{"compound": "hexagonal Ta3Sb2AsS15(10-10) surface", "space_group": "P6_3, no. 173", "method": "ML-r2SCAN", "valence band maximum below the vacuum level [eV]": 5.92}
{"compound": "trigonal Ge2Br(0001) surface", "space_group": "P-3m1, no. 164", "method": "ML-r2SCAN+rVV10", "valence band maximum below the vacuum level [eV]": 5.56}
{"compound": "tetragonal Ca3As2(1 0 1) surface", "space_group": "P4_2/nmc, no. 137", "method": "ML-r2SCAN", "valence band maximum below the vacuum level [eV]": 3.46}
{"compound": "NaVO3", "space_group": "P-1", "system": "(1-10) surface", "method": "ML-r2SCAN", "valence band maximum below the vacuum level [eV]": 7.00}
{"compound": "triclinic Mn4SrSi5O15(0 1 -1) surface", "space_group": "P-1, no. 2", "method": "ML-r2SCAN+U", "valence band maximum below the vacuum level [eV]": 5.64}
{"compound": "NaThTaO5", "space_group": "P4/nmm", "system": "(001) surface", "method": "ML-r2SCAN", "valence band maximum below the vacuum level [eV]": 5.59}
{"compound": "CdAl2GeN4", "space_group": "I-42m", "system": "(102) surface", "method": "ML-r2SCAN", "valence band maximum below the vacuum level [eV]": 5.36}
{"compound": "orthorhombic KLaCdSe3(2 0 1) surface", "space_group": "Pnma, no. 62", "method": "ML-r2SCAN", "valence band maximum below the vacuum level [eV]": 4.87}
{"compound": "orthorhombic TaAg3F8(0 2 1) surface", "space_group": "C222, no. 21", "method": "ML-r2SCAN+rVV10", "valence band maximum below the vacuum level [eV]": 6.73}
{"compound": "trigonal PdZnO3(0001) surface", "space_group": "P-31c, no. 163", "method": "ML-r2SCAN+rVV10", "valence band maximum below the vacuum level [eV]": 6.98}
{"compound": "GaCl3", "space_group": "R-3c", "system": "(01-15) surface", "method": "ML-r2SCAN", "valence band maximum below the vacuum level [eV]": 8.16}
{"compound": "monoclinic SnCu2Rb2Te4(1 0 -1) surface", "space_group": "C2/c, no. 15", "method": "ML-r2SCAN", "valence band maximum below the vacuum level [eV]": 4.07}
{"compound": "orthorhombic Ba2GeS4(0 0 1) surface", "space_group": "Pnma, no. 62", "method": "ML-r2SCAN", "valence band maximum below the vacuum level [eV]": 4.76}
{"compound": "orthorhombic PbTeO4(2 1 0) surface", "space_group": "Pnnm, no. 58", "method": "ML-r2SCAN", "valence band maximum below the vacuum level [eV]": 6.85}
{"compound": "cubic PbPtTh(1 0 0) surface", "space_group": "F-43m, no. 216", "method": "ML-r2SCAN+rVV10", "valence band maximum below the vacuum level [eV]": 3.81}
{"compound": "triclinic ZrEr3SrP3O15(1 0 0) surface", "space_group": "P-1, no. 2", "method": "ML-r2SCAN", "remark": "4f levels left out", "valence band maximum below the vacuum level [eV]": 6.90}
{"compound": "tetragonal Si2S5(1 0 4) surface", "space_group": "I4_1/acd, no. 142", "method": "ML-r2SCAN+rVV10", "valence band maximum below the vacuum level [eV]": 6.11}
{"compound": "orthorhombic AgHo2RbSe4(1 3 0) surface", "space_group": "Cmcm, no. 63", "method": "ML-r2SCAN", "remark": "4f levels left out", "valence band maximum below the vacuum level [eV]": 4.75}
{"compound": "tetragonal Sn2Ga2O7(1 1 2) surface", "space_group": "I4/m, no. 87", "method": "ML-r2SCAN", "valence band maximum below the vacuum level [eV]": 7.38}
{"compound": "Ca3SnTe4", "space_group": "Cmmm", "system": "(131) surface", "method": "ML-r2SCAN", "valence band maximum below the vacuum level [eV]": 4.62}
{"compound": "tetragonal HfY2S5(1 0 0) surface", "space_group": "I-4m2, no. 119", "method": "ML-r2SCAN+rVV10", "valence band maximum below the vacuum level [eV]": 5.67}
{"compound": "monoclinic SnFe2Sr3O8(0 0 1) surface", "space_group": "P2/m, no. 10", "method": "ML-r2SCAN", "valence band maximum below the vacuum level [eV]": 4.23}
{"compound": "triclinic Li2SiSeO2(0 1 0) surface", "space_group": "P-1, no. 2", "method": "ML-r2SCAN+rVV10", "valence band maximum below the vacuum level [eV]": 5.77}
{"compound": "SrNbVO6", "space_group": "C2", "system": "(111) surface", "method": "ML-r2SCAN", "valence band maximum below the vacuum level [eV]": 7.10}
{"compound": "orthorhombic Cu2Cs3O5(0 1 0) surface", "space_group": "Cmcm, no. 63", "method": "ML-r2SCAN", "valence band maximum below the vacuum level [eV]": 3.73}
{"compound": "triclinic Ni3Zr2Ho6Sr3O19(1 -1 1) surface", "space_group": "P-1, no. 2", "method": "ML-r2SCAN+U", "remark": "4f levels left out", "valence band maximum below the vacuum level [eV]": 5.25}
{"compound": "tetragonal TiCrCuS4(2 1 1) surface", "space_group": "P4_122, no. 91", "method": "ML-r2SCAN+rVV10", "valence band maximum below the vacuum level [eV]": 5.57}
{"compound": "tetragonal AlLiSi2P4(1 2 0) surface", "space_group": "I-4, no. 82", "method": "ML-r2SCAN", "valence band maximum below the vacuum level [eV]": 5.37}
{"compound": "MgBeSe2", "space_group": "P2/m", "system": "(111) surface", "method": "ML-r2SCAN", "valence band maximum below the vacuum level [eV]": 5.85}
{"compound": "NaHgAsO4", "space_group": "Cmcm", "system": "(010) surface", "method": "ML-r2SCAN", "valence band maximum below the vacuum level [eV]": 7.20}
{"compound": "monoclinic Ga5CsTe8(0 2 1) surface", "space_group": "P2, no. 3", "method": "ML-r2SCAN+rVV10", "valence band maximum below the vacuum level [eV]": 5.02}
{"compound": "rhombohedral Ta2RbKB4O12(21-31) surface", "space_group": "R-3, no. 148", "method": "ML-r2SCAN", "valence band maximum below the vacuum level [eV]": 6.15}